Machine-learning estimates, not calculations

Calculations on the complex formed by substitutional Ni on the Be site and substitutional Ti on the Be site in bromellite (beryllium oxide) with ML-HSE06 yield a binding energy E$_b$ (Fermi level at the valence band maximum, energy cost of separating the pair) of -1.78 eV.

With estimated HSE06, we obtain for the complex formed by substitutional F on the S site and a Mn interstitial in cubic zinc sulfide (remark: shallow levels aren't counted) an ε(0/-1) − E$_v$ of 3.18 eV.

Calculations on migration of the Cr interstitial in monoclinic zirconia (+4 charge state) with ML-estimated r2SCAN yield a migration barrier of 2.22 eV.

Calculations on the complex formed by substitutional La on the Al site and substitutional Li on the Al site in α-alumina with ML-predicted HSE06 (remark: shallow levels aren't counted) yield an ε(+1/0) − E$_v$ of 0.96 eV.

Calculations on S migration by the vacancy mechanism in NiSi2 [Fm-3m] (fluorite-type, on Si's site, paired with a vacancy of Si) with ML-r2SCAN yield a migration barrier of 1.55 eV.

With ML-predicted r2SCAN, we obtain for the I–vacancy pair moving on the Cu sublattice in fcc copper a migration barrier of 0.88 eV.

With estimated HSE06, we obtain for the complex formed by substitutional Ba on the Mg site and substitutional Sb on the Mg site in B1 magnesium oxide (remark: shallow levels aren't counted) an E$_c$ − ε(+2/+1) of 3.62 eV.

Calculations on the complex formed by substitutional Be on the Si site and substitutional Co on the C site in 3C-silicon carbide with ML-HSE06 yield a binding energy E$_b$ ($\mathrm{Be_{Si}}^{-1}$ + $\mathrm{Co_{C}}^{+1}$ ⇌ ($\mathrm{Be_{Si}}$–$\mathrm{Co_{C}}$)$^{0}$, energy cost of separating the pair) of 3.16 eV.

With ML-HSE06, we obtain for the complex formed by substitutional Li on the Hf site and substitutional Mo on the Hf site in baddeleyite-type hafnium oxide (remark: shallow levels aren't counted) an ε(-2/-3) − E$_v$ of 4.02 eV.

Calculations on the Cl–vacancy pair moving on the P sublattice in zincblende indium phosphide (+1 charge state) with ML-HSE06 yield a migration barrier of 2.28 eV.

Calculations on the complex formed by substitutional B on the Zr site and substitutional Mg on the Zr site in zirconium silicate [I4$_1$/amd] with ML-predicted HSE06 (remark: shallow levels aren't counted) yield an ε(-2/-3) − E$_v$ of 1.81 eV.

With ML-HSE06, we obtain for interstitial Li next to interstitial Na in zinc-blende GaAs [F-43m] (remark: shallow levels aren't counted) an ε(+2/0) − E$_v$ of 1.24 eV.